Estimates, from a fitted model

For each compound: ML-estimated effective electron mass [m₀]; ML-estimated fusion temperature [K]; ML-estimated band gap energy [eV]
Ba2LuNbO6, 0.84, 2753, 3.80
In₂Mg₀.₀₆Zn₀.₉₄S₄, 0.207, 1329, 2.74
BeGeAs₂, 0.352, 1392, 1.44
GeTeO₂, 0.499, 970, 2.49
Ir₆Ga₂ZnS₁₃, 0.63, 1602, 1.25
Tl9Ge2Sb3Te13, 0.168, 716, 0.49
Fe2HgSe4, 1.09, 1013, 0.55
Ga₂BeSe₄, 0.250, 1376, 2.96
TaHO₃, 0.74, 1425, 4.10
K₆GeTe₄, 0.82, 1011, 1.90
BeAs2 [I4122], 0.456, 1243, 1.20
SbO, 0.451, 1057, 2.00
Zn2CdSe3, 0.130, 1490, 2.25
Cu₀.₉₄Cd₀.₀₆Cl, 0.458, 707, 3.04
Cd₃DyP₃, 0.361, 1314, 1.04
LaSeClO₃, 4.75, 1174, 5.24
Lu₂Ba₂B₄O₁₁, 0.65, 1736, 5.32
InAlMg3O6, 0.374, 2167, 4.90
Sr3Sb2, 0.438, 1695, 1.20
GeCl₃, 1.66, 259, 4.92
Bi₂CoFeZn₂O₈, 3.86, 1355, 1.80
In₀.₃₄B₀.₆₆N, 0.442, 1617, 3.35
AgGa₅O₈, 0.298, 1707, 3.62
BiTeF, 0.227, 885, 0.70